Machine-learning estimates for real and hypothetical materials.

When R-3m PtCoO2(0001) on Fm-3m SrF2(111) is calculated with ML-r2SCAN+rVV10, the shortest film–substrate distance is 2.1 angstrom.
When CuAl2(211) (I4/mcm) grown on HfO2(010) (Pbca) is calculated with ML-r2SCAN+rVV10, the shortest film–substrate distance is 1.8 angstrom.
We ran ML-r2SCAN+rVV10 on I4/mmm WSi2(001) on F-43m CdSe(100) and found that its shortest film–substrate distance is 2.4 angstrom.
When LaBi(100) (Fm-3m) grown on BaNbO3(100) (Pm-3m), coincidence cell 3 is calculated with ML-r2SCAN+rVV10, the shortest film–substrate distance is 2.6 angstrom.
When Ta3AlC2(0001) (P6_3/mmc) grown on LaP(100) (Fm-3m) is calculated with ML-r2SCAN+rVV10, the shortest film–substrate distance is 2.5 angstrom.
When Ti3Se4(10-10) (P6_3/m) grown on Zr6O(10-10) (P-31c) is calculated with ML-r2SCAN+rVV10, the shortest film–substrate distance is 2.5 angstrom.
When F-43m GaAs(100) on Fm-3m PbSe(100) is calculated with ML-r2SCAN+rVV10, the shortest film–substrate distance is 2.6 angstrom.
When PtP2(110) (Pa-3) grown on Au2O3(010) (Fdd2) is calculated with ML-r2SCAN+rVV10, the shortest film–substrate distance is 1.6 angstrom.
When R-3m NaInS2(10-11) on Fd-3m Ge(111), fit 3 is calculated with ML-r2SCAN+rVV10, the shortest film–substrate distance is 2.3 angstrom.
We ran ML-r2SCAN+rVV10 on Xe(110) (Fm-3m) grown on GaN(110) (F-43m) and found that its shortest film–substrate distance is 3.4 angstrom.
We ran ML-r2SCAN+rVV10 on LaGa2(10-12) (P6/mmm) grown on LiZn(110) (Fd-3m) and found that its shortest film–substrate distance is 2.5 angstrom.
When GeAsSe(001) (Pnna) grown on Gd3GaO6(110) (Cmc2_1) is calculated with ML-r2SCAN+rVV10, the shortest film–substrate distance is 3.0 angstrom.
When NiAl(110) (Pm-3m) grown on Ti2AlC(0001) (P6_3/mmc) is calculated with ML-r2SCAN+rVV10, the shortest film–substrate distance is 2.5 angstrom.
We ran ML-r2SCAN+rVV10 on P63/mmc Hf(10-11) on P4/mmm TiAl(101) and found that its shortest film–substrate distance is 2.7 angstrom.
We ran ML-r2SCAN+rVV10 on LaTe(100) (Fm-3m) grown on Ti2C(100) (Fd-3m) and found that its shortest film–substrate distance is 2.6 angstrom.
When Ag(110) (Fm-3m) grown on GaPO4(10-10) (P3_121), coincidence cell 3 is calculated with ML-r2SCAN+rVV10, the shortest film–substrate distance is 2.3 angstrom.
When BaS3(101) (P-42_1m) grown on Ag3AsSe3(11-20) (R3c) is calculated with ML-r2SCAN+rVV10, the shortest film–substrate distance is 2.4 angstrom.
We ran ML-r2SCAN+rVV10 on Pm-3m YZn(110) on I4/mcm Ta2Ni(211) and found that its shortest film–substrate distance is 2.5 angstrom.
We ran ML-r2SCAN+rVV10 on Fd-3m Ge(110) on Pnma GdScO3(100) and found that its shortest film–substrate distance is 1.9 angstrom.
When ScB2(11-20) (P6/mmm) grown on Sb2S3(100) (Pnma) is calculated with ML-r2SCAN+rVV10, the shortest film–substrate distance is 1.9 angstrom.
When CaCl2(010) (Pnnm) grown on AuSn(10-11) (P6_3/mmc) is calculated with ML-r2SCAN+rVV10, the shortest film–substrate distance is 2.6 angstrom.
When Y3Al5O12(110) (Ia-3d) grown on Mo2C(111) (Pbcn) is calculated with ML-r2SCAN+rVV10, the shortest film–substrate distance is 1.9 angstrom.
When CoSn2(110) (I4/mcm) grown on Sr2TiO4(001) (I4/mmm) is calculated with ML-r2SCAN+rVV10, the shortest film–substrate distance is 2.1 angstrom.
When Sr2NBr(10-14) (R-3m) grown on CuGaSe2(110) (I-42d) is calculated with ML-r2SCAN+rVV10, the shortest film–substrate distance is 1.8 angstrom.